Surrogate-model predictions

estimated HSE06 gives vacancy-mediated tin diffusion in SiC in F-43m (3C, on Si's site, paired with a vacancy of Si, charge +2) a migration energy of 6.41 eV.